Machine-learning estimates for materials that may not exist (not calculations):

Calculations on body-centered cubic Ag(110) surface with an ML model of the study of adsorption in HSE06 (starting from r²SCAN's structures) yield a ΔE_H* (HSE06) of 0.18 eV.
Calculations on MgNiSn<sub>2</sub>(001) surface (P4/nmm, No. 129) with ML-RPBE yield a CO adsorption energy (RPBE) of -0.31 eV.